| compound | symmetry | functional | remark | result |
|---|---|---|---|---|
| YInO₃–Sr₀.₅Pb₀.₅HfO₃ heterointerface on PbSnO₃(001) | - | an ML model of a dielectric-dependent hybrid+SOC | this method failed a lab check | Ec(second layer) - Ec(first layer) -0.03 eV |
| tetragonal Mn₄Ag₅Sn₆Rh₄ | P4/nmm | ML-DFT (r2SCAN) | - | enthalpy of formation -0.22 eV atom⁻¹ |
| cubic Ni₅PtSe₈ | F-43m | ML-DFT (r2SCAN) | - | B0 97 GPa |
| amorphous Si80Sr20 oxide | - | ML-hybrid DFT (HSE06) | a learned potential made the glass | predicted band gap including tail states 5.43 eV |